Predictions of a model fitted to DFT for known or invented materials (not first-principles results).

Crystal & Symmetry & Case & Method & Remark & Result \\
\hline
Zr₅Si₃C & P6₃/mcm & (21-30) surface & ML-PBEsol & - & electron work function 4.45 eV \\
amorphous Al₂₇B₁₆Co₅₇ alloy & - & - & ML-r2SCAN & a learned potential made the glass & mass density 6.62 g cm⁻³ \\
PbGe₂S₆ & P321 & - & ML-HSE06 & - & estimated band gap 1.81 eV \\
junction between HgₓCd₁₋ₓS (x = 0.0625) and InₓGa₁₋ₓSb (x = 0.25), pseudomorphic on Zn₀.₆₂₅Cd₀.₃₇₅Se(001) & - & - & ML-HSE06 + SOC & this method failed a lab check & Ec(In₀.₂₅Ga₀.₇₅Sb) - Ec(Hg₀.₀₆₂₅Cd₀.₉₃₇₅S) 0.64 eV \\
monolayer GaS on PdBi2 & - & - & ML-r²SCAN+rVV10 & - & Wad (unrelaxed) 0.25 J/m^2 \\
amorphous Se63Ta29Al8 oxide & - & - & an ML model of a learned potential & - & mass density 4.55 g cm⁻³ \\
tetragonal OsAl₂ (101) grown on cubic GaN (100) & - & - & ML-r²SCAN+rVV10 & this method failed a lab check & work of separation W_sep 4.26 J/m^2 \\
Sc3Ga2Ir & P4/mmm & neutral Ga vacancy, Ga-rich & ML-r2SCAN & - & defect formation enthalpy ΔHf 1.19 eV \\